These calculated values have been blurred a little, so none is exact

Compound; Space group; Case; Method; Remark; Result
hexagonal La2O3; -; oxygen atom at an interstitial site; approximate HSE06; -; ε(0/-2) above the valence band maximum 2.09 eV
wurtzite GaN; P63mc; missing N atom beside Ca substituting for Ga; approximate HSE06; -; binding energy (positive if they attract) (Ca_Ga(0) + v_N(+1) → Ca_Ga–v_N(+1)) 2.35 eV
SiC; P63mc; +1 state of the S_Si-V_Si pair, 4H, unpaired electrons: 1; approximate HSE06; -; diffusion barrier (within the (0 0 1) plane) 6.28 eV
Al2O3; R-3c; Ga_Al-V_Al pair in charge state -3, corundum; approximate r2SCAN; -; long-range migration barrier (in all three dimensions) 2.56 eV
bulk hexagonal BN; -; diffusing He interstitials in charge state 0; approximate HSE06; -; migration barrier (within the (0 0 1) plane) 0.26 eV
HfO2; Pca21; La on Hf's site next to Y on Hf's site; approximate HSE06; "the host may rearrange around La_Hf–Y_Hf(+2); the host may rearrange around La_Hf(+2); the host may rearrange around Y_Hf(+1)"; pair binding energy for a Fermi level at the host's own trapped hole's level 0.75 eV
zinc-blende InP; F-43m; Se on P's site next to Sn on In's site; approximate HSE06; -; equilibrium binding energy at the valence band's top -0.64 eV
HfZrO4; Pc; La at a site normally held by Hf directly beside a single Y atom replacing Hf, an ordered alloy; approximate HSE06; -; stabilization energy of the pair in La_Hf(-1) + Y_Hf(-1) → La_Hf–Y_Hf(-2) -0.12 eV
α-quartz SiO2; -; H interstitial in charge state +1; approximate r2SCAN; -; migration enthalpy (along [0 0 1]) 0.92 eV
diamond cubic Si; -; N_i interstitial beside substitutional arsenic on the silicon sublattice; approximate HSE06; -; neutral-state association energy 1.25 eV
cubic Y2O3; -; Hf on Y's site next to a vacancy of O; approximate HSE06; -; charge-conserving binding energy for Hf_Y(+1) + v_O(0) → Hf_Y–v_O(+1) -0.12 eV
hafnon, HfSiO4; -; oxygen vacancy paired with interstitial hydrogen; approximate HSE06; -; binding energy of the +3 complex -0.26 eV